Predictions of a model fitted to DFT for possibly hypothetical materials (not first-principles results).

crystal, method, remark, result
In0.75Ga0.25As0.875Sb0.125/In0.5Al0.125Ga0.375As on GaAs(001), ML-HSE06 + SOC, this method failed a lab check, valence-band edge of In0.75Ga0.25As0.875Sb0.125 above that of In0.5Al0.125Ga0.375As 0.36 eV
"AlAsSb (Sb fraction 0.1875)/Al0.8125Ga0.1875As0.6875Sb0.3125 heterojunction, strained to In0.3125Ga0.6875As (001)", ML-HSE06 + SOC, this method failed a lab check, valence-band edge of AlAs0.8125Sb0.1875 above that of Al0.8125Ga0.1875As0.6875Sb0.3125 -0.26 eV